Every entry in this file is a machine-learned estimate of what the listed functional would return, not a calculated or measured result. Some random noise has been added.

Evaluating the defect-pair binding energy (all species neutral, positive for attraction) for the N_i defect in the first coordination shell of one Cl atom in place of a host O atom in rutile SnO2 with ML-estimated HSE06 gives about 1.45 eV.
Property: pair dissociation energy (energy needed to split the neutral pair into isolated neutral defects); system: one Te atom in place of a host O atom as a nearest neighbour of the Hf_i defect in polar orthorhombic HfO2; ML-estimated HSE06 value: 1.0 eV.
For the Pd_i defect and a single Nb interstitial in adjacent positions in the tetragonal SrTiO3 lattice, the ML-estimated HSE06 pair binding strength (energy by which the neutral pair lies below its separate neutral constituents) is 0.9 eV.
With ML-estimated HSE06, the pair binding energy (energy of the isolated neutral defects minus that of the neutral pair) for a substitutional Zn atom paired with the Cu_i defect at nearest-neighbour distance in C is 5.6 eV.
What does ML-estimated HSE06 give for the pairwise binding energy of H on the As sublattice adjacent to substitutional Cl on the As site in zinc-blende AlAs (remark: all defects neutral)? 2.0 eV.
Next is the Ag interstitial next to one Cl atom in an interstitial position in Sc2O3 (Ia-3), where ML-estimated HSE06 puts the binding energy (neutral pair relative to its separate neutral parts, positive if bound) at about 4.4 eV.
ML-estimated HSE06 | rutile TiO2 with the S_O substitutional defect sitting right next to Zn at an interstitial site | neutral-pair binding energy (positive when the pair is more stable than its separate neutral parts) | 0.44 eV
Here the pair binding energy for one Zr atom in place of a host W atom directly beside an adsorbed Nb atom in monolayer WSe2 (remark: all defects neutral) is given by ML-estimated HSE06 as 1.65 eV.
The table lists the ML-estimated HSE06 defect-defect binding energy for the Cl_O substitutional defect directly beside a single O vacancy in rutile TiO2 (remark: all defects neutral) as about 0.3 eV.
Estimated neutral complex binding energy for Y2O3 containing the Nb_i defect and a single Sc interstitial as nearest neighbours (ML-estimated HSE06): 0.8 eV.
Estimated defect-pair binding energy (all species neutral, positive for attraction) for a defect pair in hexagonal La2O3 with one F atom in place of a host O atom next to Cr on the La sublattice (ML-estimated HSE06): 0.2 eV.
